Machine-learning estimates, not calculations

Task: estimate the ML-estimated r²SCAN+rVV10 result for LaNbO4 (22-1) [C2/c] with a SiTe2 (10-10) [P-3m1] overlayer (remark: this method failed a lab check: work of separation).
Answer: work of separation 0.4 J/m²

Q: What does ML-estimated r²SCAN+rVV10 give for ZrO2 (110) [Fm-3m] with a CoGe (110) [C2/m] overlayer (remark: this method failed a lab check: work of separation)?
A: The work of separation is 1.3 J/m².